Formula & Space group & Functional & Density of states effective mass of holes [m₀] \\
\hline
Rb$_2$ZrBrCl$_5$ & No. 107 & ML-r2SCAN+rVV10 & 4.6 \\
C$_9$H$_8$BrIOSe & No. 4 & ML-r2SCAN+rVV10 & 6.1 \\
NaBaFeF$_6$ & No. 149 & ML-r2SCAN+U & 14.8 \\
Ba$_{12}$Zn$_3$Te$_7$O$_{36}$ & No. 225 & ML-r²SCAN & 6.5 \\
SrCdSi2O6 & P1 & ML-r²SCAN & 7.7 \\
RaScAtO$_6$ & No. 149 & ML-r²SCAN & 6.3 \\
La(SiO$_3$)F & No. 189 & ML-r²SCAN & 4.7 \\
Sr$_2$InSbSe$_5$ & No. 36 & ML-r2SCAN+rVV10 & 1.04 \\